CaPdF4 (calcium palladium fluoride) in C2/m, monoclinic, at T = 300 K / ML-r²SCAN / median heat-carrier speed 2.57 km/s